Q: What does ML-r²SCAN give for CuAu5Bi [P4/mmm]?
A: The bulk modulus K is 113 GPa.

Task: estimate the ML-r²SCAN result for Nb3ReCu2 [P2/m].
Answer: modulus of elasticity in shear 64 GPa